Read every value below as a machine-learned estimate of what the stated method would give, not as a calculation or measurement. Some random noise has been added.

In the surrogate r2SCAN description of a film of Ru(0001) on MoO2(010) with Cl at a coverage of 1/2 ML at the interface (remark: not checked against measurements), the relaxed film-substrate work of separation is 0.1 J m-2.
The value we adopt for the surrogate r2SCAN relaxed work of separation (impurity left on the energetically preferred surface) of the Cu(111)-on-TaSi2(0001) interface carrying 8.9 atoms/nm² of C (remark: not checked against measurements) is 1.98 J m-2.
Surrogate r2SCAN | the Fe(110)/Co-terminated CoSi(111) interface after the addition of 3.0 P atoms per square nanometre (remark: not checked against measurements) | relaxed work of separation | 3.81 J m-2
The predicted film-substrate work of separation (including relaxation, with the impurity remaining on the surface where it is more stable) for the Cu(001)/Si2N2O(010) stack with H at a coverage of 1/2 ML between the layers (remark: not checked against measurements), using surrogate r2SCAN, is 1.0 J m-2.
Applied to Ag(001) bonded to Ti-terminated Ti2SC(0001) with Si at a dose of 1.3e15 cm^-2 in between (remark: not checked against measurements), surrogate r2SCAN gives the relaxed separation energy per unit area as 1.59 J m-2.
The table lists the surrogate r²SCAN+rVV10 impurity-modified work of separation for Ta(110) bonded to baddeleyite-type HfO2(-111) with 4.6e14 N atoms per square centimetre in between (remark: this method failed a lab check: a work of adhesion's change between two substrates) as about 1.7 J m-2.
When La2SiO5(100) coated with Mo(110), with a sheet density of 1.2e15 Al atoms per cm² at the boundary (remark: this method failed a lab check: a work of adhesion's change between two substrates) is treated with surrogate r²SCAN+rVV10, the relaxed adhesion energy (work per area to split the interface, minimized over which surface keeps the impurity) is about 1.32 J m-2.
The surrogate r²SCAN+rVV10 prediction for the impurity-modified work of separation of baddeleyite-type HfO2(001) coated with Ta(110), with 5.7 atoms of Cr per square nanometre at the boundary (remark: this method failed a lab check: a work of adhesion's change between two substrates) is 1.75 J m-2.
For a system consisting of Pd(001) deposited over F at 7.9 atoms per nm² on MoO2(100) (remark: this method has passed no lab check, and failed one on pairs that react), the surrogate r²SCAN+rVV10 relaxed work of separation is about 0.7 J m-2.
For a system consisting of Zn(0001) in contact with Ta2C(01-12) across an interface containing 4.4 atoms of H per square nanometre (remark: not checked against measurements), the surrogate r2SCAN relaxed interfacial work of separation is 2.4 J m-2.
With exchange and correlation described by surrogate r2SCAN, the relaxed interfacial work of separation for Ta(110) on GaN(10-10) with a sheet density of 1.2e15 Cl atoms per cm² where the two meet (remark: not checked against measurements) is 0.14 J m-2.
In the surrogate r²SCAN+rVV10 description of Ru(0001) bonded to MoO2(-101) with H at a coverage of 3/4 ML in between (remark: this method has passed no lab check, and failed one on pairs that react), the work of separation is 0.88 J m-2.
For NiAl(110) on Ta2C(01-11) with 2.9e14 O atoms per square centimetre between them (remark: this method has passed no lab check, and failed one on pairs that react), the surrogate r²SCAN+rVV10 relaxed film-substrate work of separation is 2.0 J m-2.
With surrogate r²SCAN+rVV10, the relaxed separation energy per unit area for the Pd(111)/polar orthorhombic hafnia-type ZrO2(110) boundary decorated with 1.3 atoms of B per square nanometre (remark: this method failed a lab check: a work of adhesion's change between two substrates) is 1.8 J m-2.
